# Predictions of a model fitted to DFT

Within ML-r²SCAN+rVV10, CaAgBiCl6 [P-31c, trigonal] is found to have an electron band mass of 1.3 m_e.
amorphous In55Ga20Zn17Ag8 oxide was studied in ML-DFT (r2SCAN) (remark: a learned potential made the glass), where its static dielectric constant equals 15.
Within ML-r²SCAN and r²SCAN+rVV10, RbMgAlP2 [P2/c] is found to have a high-frequency relative permittivity of 6.0.
The (011) surface of Cs3YZn3Bi2Te9 [Cmcm] (from the bulk band edges) was studied in ML-r²SCAN+rVV10, where its ionisation energy equals 4.9 eV.
A neutral Mg monovacancy in MgScAlO4 [R3m, rhombohedral] (Mg-rich limit) was studied in ML-DFT (r2SCAN), where its formation enthalpy equals 9.3 eV.
The (001) facet of SrSiO3 [P21/c, monoclinic] (from the bulk band edges) was studied in ML-DFT (r2SCAN), where its ionisation energy equals 6.1 eV.
Rb3GdMgZrO6 [C2] was studied in ML-DFT (r2SCAN), where its shear modulus equals 49 GPa.
Pm-3m PrMg (111) on P63mc MgTe (10-10) was studied in ML-r²SCAN+rVV10 (remark: this method failed a lab check), where its interface separation energy equals 1.2 J/m².
Within ML-r²SCAN+rVV10, the (010) facet of CuHgCdCl3 [C2/m, monoclinic] is found to have a specific surface energy of 0.2 J/m².
Al/Pr site exchange in Pr7ZrAl16Si15 [P-3m1, trigonal] (charge: 0) was studied in ML-DFT (r2SCAN), where its formation energy of a close antisite pair equals 2.2 eV.
a two-layer ZnPb2O2I2 slab was studied in ML-r²SCAN+rVV10 (remark: this method failed a lab check), where its separation work equals 0.26 J/m².
Within ML-DFT (r2SCAN), the (103) facet of PdCuAl2 [P4/mmm, tetragonal] is found to have a specific surface energy of 1.3 J/m².
Within ML-DFT (r2SCAN), Co5Sb [C2/m] is found to have an E_f of 0.1 eV atom⁻¹.
Within ML-r²SCAN on a learned potential's paths, Ca migration by the interstitial mechanism in Ca3Ta2SnSe6O4 [Pnma] (charge: 2, path: the easiest) is found to have a migration barrier of 0.8 eV.
W28Tc4Si7 [P4mm, tetragonal] was studied in ML-DFT (r2SCAN), where its E_f equals -0.1 eV atom⁻¹.
melt-quenched amorphous Hf18Ti8.7Ge6.7O66.7 was studied in ML-DFT (r2SCAN) (remark: a learned potential made the glass), where its static dielectric constant equals 18.